Surrogate-model predictions

Compound; Functional; Remark; Work of separation [J/m²]
Th(100)/TiGe₂(010); ML-estimated r2SCAN+rVV10; -; 2.4
Pd₇Se₄(100)/Ti₂O(0001); ML-estimated r2SCAN+rVV10; -; 4.3
I4/mcm Cr5B3(112) on R-3m As(0001); ML-estimated r2SCAN+rVV10; -; 2.7
P63/mmc Pr(0001) on Cmc21 Si2N2O(100); ML-estimated r2SCAN+rVV10; this method failed a lab check: work of separation; 3.2
P-3m1 HfSe2(0001) on R3m MoS2(0001); ML-estimated r2SCAN+rVV10; -; 0.3
P-3m1 SrZn2P2(0001) on R-3c Ga2O3(01-12); ML-estimated r2SCAN+rVV10; -; 1.2
YP(100)/PdCu₃(100); ML-estimated r2SCAN+rVV10; -; 2.2
SmRh(111)/PdCoO₂(0001); ML-estimated r2SCAN+rVV10; -; 4.6